Estimated by a model fitted to DFT

ML-r2SCAN+rVV10 run on Fm-3m Au(100) on Fd-3m ScNi2(100) finished: ideal work of separation = 3.71 J m-2
ML-r2SCAN+rVV10 run on Bi2Te3 (0001)/BaAgP (0001) finished: ideal work of separation = 0.7 J m-2